| formula | space group | functional | remark | result |
|---|---|---|---|---|
| tetragonal SnO(001)/tetragonal BaMoO4(001) interface | - | ML-r2SCAN+rVV10 with HSE06 band edges | - | hole barrier from SnO into BaMoO4 3.69 eV |
| Sc2Ta3Bi4 | P2_1/c | ML-DFT (r2SCAN) | - | shear modulus G 29.9 GPa |
| amorphous Ge41Te44S15 | - | ML-DFT (r2SCAN) | a learned potential made the glass | static dielectric constant ε0 23.1 |
| RbGaCr2O8 | C2/m | ML-DFT (r2SCAN) | without LO-TO splitting | top zone-centre optical mode 1033 cm^-1 |